Learned estimates of DFT results for possibly hypothetical materials (not calculations):

Calculations on Sc6Al2S3O21 in C2 with ML-HSE06+D3 yield an estimated band gap of 5.67 eV.